A fitted model's guesses for real and hypothetical materials (not simulated directly).

Compound	Symmetry	Case	Functional	Remark	Result
Ca5Si3 on AlN(000-1)	-	-	ML-r2SCAN meta-GGA	-	γ_int 1.55 J m-2
MgBrTcI	Pmc2_1, No. 26	-	ML-HSEsol	without LO-TO splitting	top zone-centre optical mode 382 cm^-1
SnMgN2	Pna2_1, No. 33	O_N	ML-HSE06 hybrid DFT	further charges may be stable	(+/0) donor level above the valence band 2.31 eV
Na5In3Si5Bi2O20	Pnma	-	ML-r2SCAN meta-GGA	-	m_h 5.8 m₀
SrPtF6	R-3m	-	ML-r2SCAN meta-GGA	-	modulus of elasticity in shear 24.5 GPa
perovskite PbCaO3	-	-	ML-r2SCAN meta-GGA	-	effective mass of electrons 0.37 m₀
ordered BaAl0.5Ga0.5AgWO6	P-1, No. 2	-	ML-r2SCAN meta-GGA	-	bulk modulus B 87 GPa
ordered Hg0.25Cd0.75Se	P-43m, No. 215	-	ML-r2SCAN and r2SCAN+rVV10	-	high-frequency relative permittivity 7.81